Estimates, from a fitted model

For each compound: ML-estimated band gap energy [electron volts]; ML-estimated T_m [kelvin]
Er₃AgSiS₆.₉₈O₀.₀₂, 2.63, 1532
Eu₃Bi₃P₆Ir₂O₂₈, 2.02, 1370
Se0.94O0.06S, 2.15, 370
FeZnW₃O₇.₃₉S₀.₆₁, 1.21, 1587
orthorhombic GeS₀.₆₉Se₀.₃₁ [Pnma, no. 62], 1.44, 882
Er₃Co₂P₇H₆O₂₇, 4.19, 1087
Sb₇O₅Br₁₁, 2.85, 517
Lu(GaS2)3, 2.95, 1396
NdFeS₃, 0.72, 1504
As₃Cu₅ClO₉, 2.25, 970
KP₂Cl₁.₂Br₁.₈O₁₃, 4.89, 512
ScZn₃As₃, 0.52, 1387
Cs₃Ba₃Sm₃Ti₂S₁₃, 2.18, 1566
Ba₄Lu₃Zn₂In₉Se₂₄, 2.08, 1309
Sr₂MnTeO₆, 2.88, 1864
Co2Cu3O6, 1.23, 1471
Rh₀.₁₅Sc₀.₈₅BO₃, 3.62, 1845
BaTl₂SnO₄, 2.72, 1214
Zn₀.₅Ca₀.₅O, 4.38, 1925
K3Gd3Ag4Se8, 2.02, 1286
ZnS0.1Se0.9, 2.65, 1693
Mg3OI3Br, 5.08, 940
Pb₀.₈₅Ba₀.₁₅O, 2.42, 1148
hexagonal In₀.₂₇Ga₀.₇₃N [P6₃mc, no. 186], 2.41, 1973